K2Mg6Pb3 in P-62m / ML-DFT (r2SCAN) / volume: 30.7 Å³ per atom